Neural-network predictions for real and hypothetical materials (not simulated directly)

According to ML-DFT-r2SCAN, amorphous Al84Ca11Zr5 oxynitride with 38% N (remark: a learned potential made the glass) has a static dielectric constant of 10.5.
According to ML-DFT-r2SCAN, amorphous Zn18.4Sn14.3Ga8.2O59.2 (remark: a learned potential made the glass) has a static dielectric constant of 13.9.